Approximate values: calculated results with some random noise added.

Our approximate r²SCAN estimate of the energy change on moving the impurity from bulk germanium to the interface for Zn in place of Ge or Si at the interface of Si0.5Ge0.5 on Ge(001) (1.55×10¹⁴ per cm²) (remark: the alloy is an ordered stand-in) is about 0.03 eV.
Within the approximate r²SCAN approximation, the segregation energy E_seg from the GaN interior for interstitial F at the Al₀.₂₅Ga₀.₇₅N/GaN(0001) interface (0.95×10¹⁴ cm⁻²) takes the value about -0.1 eV.
Based on approximate HSE06, the segregation energy E_seg from the Si₀.₅Ge₀.₅ interior for N in place of Ge or Si at the interface of Si0.5Ge0.5 on Si(110) (1.19×10¹⁴ per cm²) (remark: another sort of site lies lower; the alloy is an ordered stand-in) is estimated at 0.03 eV.
We consider In in place of Ge or Si at the interface of Ge on Si(110) (1.59×10¹⁴ per cm²), for which the approximate HSE06 energy change on moving the impurity from bulk germanium to the interface is about 0.02 eV.
Within the approximate r²SCAN approximation, the energy change on moving the impurity from bulk silicon to the interface for In_Si at the GaP/Si(001) heterointerface (1.69×10¹⁴ cm⁻²) takes the value about -0.82 eV.
The approximate r²SCAN energy change on moving the impurity from bulk silicon to the interface for a substitutional Mg impurity (Ge or Si site) at the Si₀.₅Ge₀.₅-on-Si(111) interface (1.95×10¹⁴ cm⁻²) (remark: the alloy is an ordered stand-in) is -0.4 eV.
System: a substitutional Se impurity (Ge or Si site) at the Si₀.₅Ge₀.₅-on-Si(111) interface (1.95×10¹⁴ cm⁻²) (remark: the alloy is an ordered stand-in); functional: approximate HSE06; energy change on moving the impurity from bulk silicon to the interface: 0.03 eV.
For Cd replacing Al, Ga or In at the interface of In₀.₅Al₀.₅P grown on (001) In₀.₅Ga₀.₅P (0.78×10¹⁴ cm⁻²), the approximate r²SCAN segregation energy E_seg from the In₀.₅Al₀.₅P interior is -0.19 eV.
The approximate HSE06 value of the segregation energy E_seg from the GaSb interior for the InAs/GaSb(001) heterostructure with an interfacial Ga atom replaced by Cd (1.33×10¹⁴ cm⁻²) is -0.03 eV.
Approximate r²SCAN puts the segregation energy E_seg from the In₀.₅Al₀.₅As interior for the In₀.₅Al₀.₅As/In₀.₅Ga₀.₅As(001) heterostructure with an interfacial As atom replaced by Te (1.44×10¹⁴ cm⁻²) at -0.3 eV.
At the approximate HSE06 level, the segregation energy E_seg from the GaN interior for Si substituting for Al or Ga at the AlN/GaN(0001) interface (2.85×10¹⁴ cm⁻²) is 0.22 eV.
In this work, the energy change on moving the impurity from bulk silicon to the interface for F as an interstitial at the interface of Ge on Si(110) (0.8×10¹⁴ per cm²) at the approximate r²SCAN level is about 0.01 eV.
The approximate r²SCAN prediction for the segregation energy E_seg from the In₀.₅Ga₀.₅As interior of Fe in place of Ga or In at the interface of In0.5Ga0.5As on InP(001) (1.43×10¹⁴ per cm²) is about 0.0 eV.
At the approximate r²SCAN level, the segregation energy E_seg from the Si₀.₅Ge₀.₅ interior for a substitutional Be impurity (Ge or Si site) at the Si₀.₅Ge₀.₅-on-Si(110) interface (0.6×10¹⁴ cm⁻²) (remark: the alloy is an ordered stand-in) is about 0.11 eV.
Our approximate HSE06 estimate of the segregation energy E_seg from the Al₀.₅Ga₀.₅As interior for Mg substituting for Al or Ga at the Al₀.₅Ga₀.₅As/GaAs(001) interface (1.56×10¹⁴ cm⁻²) is about 0.00 eV.
As for the Ge/Si(001) heterostructure with an interfacial Ge or Si atom replaced by Se (0.84×10¹⁴ cm⁻²), the energy change on moving the impurity from bulk germanium to the interface with approximate r²SCAN comes out at -0.09 eV.
